Predictions of a model fitted to DFT for known or invented materials

compound & method & remark & formation energy per atom (E$_{form}$) [eV atom⁻¹] \\
\hline
non-crystalline Al–Si–Ti–O (27.3 at.% Al, 6.8 at.% Si, 3.8 at.% Ti and 62.1 at.% O) & ML-r²SCAN+rVV10 & a learned potential made the glass & -3.17 \\